* TaB on AlN(000-1): ML-r2SCAN with HSE06 band edges (remark: this method failed a lab check) n-type Schottky barrier height 1.90 eV
* Zr6FeAl2–Cd2SeTe(001) interface: ML-r2SCAN with HSE06 band edges (remark: this method failed a lab check) n-type Schottky barrier height -0.12 eV
* RhPb on 6H-SiC(000-1): ML-r2SCAN with HSE06 band edges (remark: this method failed a lab check) n-type Schottky barrier height 1.13 eV
* V3Pt–AlN(000-1) interface: ML-r2SCAN with HSE06 band edges (remark: this method failed a lab check) n-type Schottky barrier height 2.28 eV
* Ti3Rh5–Si(100) interface, with O segregated at the interface: ML-r2SCAN with HSE06 band edges (remark: this method failed a lab check) n-type Schottky barrier height 0.59 eV
* LaGa2–diamond(100) interface: ML-r2SCAN with HSE06 band edges (remark: this method failed a lab check) n-type Schottky barrier height 4.24 eV
* TiNi3–CdZnTe2(001) interface: ML-r2SCAN with HSE06 band edges (remark: this method failed a lab check) n-type Schottky barrier height 0.80 eV
* Ni2Ga3–4H-SiC(0001) interface: ML-r2SCAN with HSE06 band edges (remark: this method failed a lab check) n-type Schottky barrier height 1.30 eV
* LaPb3–Si(110) interface, with In segregated at the interface: ML-r2SCAN with HSE06 band edges (remark: this method failed a lab check) n-type Schottky barrier height 0.62 eV
* InP3–Ge(110) interface: ML-r2SCAN with HSE06 band edges (remark: this method failed a lab check) n-type Schottky barrier height 0.49 eV
* IrTe2–Si(110) interface, with Zr segregated at the interface: ML-r2SCAN with HSE06 band edges (remark: this method failed a lab check) n-type Schottky barrier height 0.48 eV
* ZrOs2–CdTe(001) interface: ML-r2SCAN with HSE06 band edges (remark: this method failed a lab check) n-type Schottky barrier height 0.49 eV
* Pd5In3 on AlGaSb2(001): ML-r2SCAN with HSE06 band edges (remark: this method failed a lab check) n-type Schottky barrier height 0.45 eV
* TiCu2Al–GaN(10-10) interface: ML-r2SCAN with HSE06 band edges (remark: this method failed a lab check) n-type Schottky barrier height 0.66 eV
* ScP on Ge(111): ML-r2SCAN with HSE06 band edges (remark: this method failed a lab check) n-type Schottky barrier height 0.36 eV
* LaRu2 on O-terminated diamond(001): ML-r2SCAN with HSE06 band edges (remark: this method failed a lab check) n-type Schottky barrier height 3.88 eV
* YSn3–InAlAs2(001) interface: ML-r2SCAN with HSE06 band edges (remark: this method failed a lab check) n-type Schottky barrier height 0.27 eV
* Zr2Cu–AlGaN2(10-10) interface: ML-r2SCAN with HSE06 band edges (remark: this method failed a lab check) n-type Schottky barrier height 1.49 eV
* Sc5Si3–Si(100) interface, with Te segregated at the interface: ML-r2SCAN with HSE06 band edges (remark: this method failed a lab check) n-type Schottky barrier height 0.20 eV
* ZrGa–InAlP2(001) interface: ML-r2SCAN with HSE06 band edges (remark: this method failed a lab check) n-type Schottky barrier height 0.98 eV
* Mg2Y–O-terminated diamond(110) interface: ML-r2SCAN with HSE06 band edges (remark: this method failed a lab check) n-type Schottky barrier height 3.82 eV
* Ti2Pd3 on H-terminated diamond(111): ML-r2SCAN with HSE06 band edges (remark: this method failed a lab check) n-type Schottky barrier height 4.56 eV
* WB–diamond(110) interface: ML-r2SCAN with HSE06 band edges (remark: this method failed a lab check) n-type Schottky barrier height 4.48 eV
* Hf2Ga3–InP(100) interface: ML-r2SCAN with HSE06 band edges (remark: this method failed a lab check) n-type Schottky barrier height 0.36 eV
* TiCu–6H-SiC(0001) interface: ML-r2SCAN with HSE06 band edges (remark: this method failed a lab check) n-type Schottky barrier height 0.94 eV
* NiAs2–ZnO(000-1) interface: ML-r2SCAN with HSE06 band edges (remark: this method failed a lab check) n-type Schottky barrier height 0.66 eV
* TaB2–3C-SiC(100) interface: ML-r2SCAN with HSE06 band edges (remark: this method failed a lab check) n-type Schottky barrier height 0.51 eV
* AuAl2 on Ga2AsP(110): ML-r2SCAN with HSE06 band edges (remark: this method failed a lab check) n-type Schottky barrier height 1.19 eV
* PdBi2–Ga2AsP(001) interface: ML-r2SCAN with HSE06 band edges (remark: this method failed a lab check) n-type Schottky barrier height 1.21 eV
* Ti2AlN–GaAs(110) interface: ML-r2SCAN with HSE06 band edges (remark: this method failed a lab check) n-type Schottky barrier height 0.37 eV
* Sc3FeC4–GaSb(110) interface: ML-r2SCAN with HSE06 band edges (remark: this method failed a lab check) n-type Schottky barrier height 0.28 eV
* La4Rh3–AlGaN2(0001) interface: ML-r2SCAN with HSE06 band edges (remark: this method failed a lab check) n-type Schottky barrier height 0.92 eV